Machine-learned estimates follow: all values approximate what the named method would give, and none is a calculation or measurement. Some random noise has been added.

For Pt occupying one Ti site paired with Re on the Ti sublattice at nearest-neighbour distance in rutile TiO2, the ML-HSE06 binding energy (cost of moving the two defects far apart, all species neutral) is about 0.68 eV.
Applied to an interface holding B at a dose of 1.1e15 cm^-2 between Rh(111) and Si-ended X1 oxyorthosilicate-type La2SiO5(010) (remark: not checked against measurements), ML-r2SCAN gives the separation energy per unit area (after relaxation, impurity kept on the side that minimizes the energy) as about 1.0 J/m2.
The entry for SiGe (F-43m) with substitutional C on the Ge site sitting right next to substitutional Hf on the Ge site records the ML-HSE06 pair binding energy (neutral charge states, negative if unbound) as 0.6 eV.
Evaluating the binding energy for the 1NN complex of Br at a site normally held by O with a vacancy left by a missing Zn atom in ZnO (remark: all defects neutral) with ML-HSE06 gives 3.26 eV.
System: the nearest-neighbour configuration of Mg occupying one Hf site and In on the Hf sublattice in monoclinic HfO2; functional: ML-HSE06; binding energy (separated minus paired, all defects neutral): about 0.1 eV.
The ML-HSE06 result for the neutral-pair binding energy of the first-neighbour pair formed by an interstitial Cu atom and Pt at an interstitial site in θ-Al2O3 is about 1.5 eV.
